Estimated by a model fitted to DFT

formula  theory  remark  work of separation W_sep [J/m²]
cubic Cu(100)/cubic KMgH3(100) interface  estimated r²SCAN+rVV10  this method failed a lab check: work of separation  0.7
cubic Cs(100)/tetragonal CoPt(001) interface  estimated r²SCAN+rVV10  -  1.3